Crystal  Symmetry  Case  Theory  Remark  Result
Bi8Te4P3Au15  P-3m1  -  ML-r2SCAN+U  -  estimated electronic band gap 0.0 eV
D03 LaMg3(111)/rhombohedral Ca2PI(0001)  -  -  ML-r2SCAN+rVV10  this method failed a lab check  work of separation 0.5 J m⁻²
tetragonal Nb3PN  P-4m2  -  ML-DFT-r2SCAN  -  estimated electronic band gap 0.0 eV
glassy Zn0.21Ge0.37Te0.42  -  -  ML-r2SCAN+rVV10  a learned potential made the glass  formation energy per atom -0.1 eV atom⁻¹
Mo2B on H-terminated diamond(001)  -  -  ML-DFT-r2SCAN  -  interface energy per unit area 3.3 J m⁻²
glassy ZrAlHfLaOxNy (Zr:Al:Hf:La = 50:22:15:13, O:N = 50:50)  -  -  ML-DFT-r2SCAN  a learned potential made the glass  low-frequency dielectric constant 24
BP  F-43m  B on P's site, in the growth that favours it most  ML-r2SCAN with HSE06 band edges  further charges may be stable  ΔHf (EF = E_VBM + Eg/2) 2.5 eV
tetragonal PaAs2(001)/trigonal La2O2Se(01-11)  -  -  ML-r2SCAN+rVV10  this method failed a lab check  work of separation 0.8 J m⁻²
F-43m CdS(111)A on P-3m1 SrZn2P2(0001)  -  -  ML-r2SCAN+rVV10  this method failed a lab check  work of separation 0.9 J m⁻²
melt-quenched amorphous Zr0.52Ni0.48  -  -  ML-DFT-r2SCAN  a learned potential made the glass  formation energy per atom -0.3 eV atom⁻¹
Cd2Nb2O7  C2/c  (001) surface  ML-DFT-r2SCAN  -  surface energy 0.8 J m⁻²
orthorhombic Li5ThF9  Cmc21  -  ML-DFT-r2SCAN  without LO-TO splitting  maximum zone-center phonon frequency (no LO-TO splitting) 586 cm^-1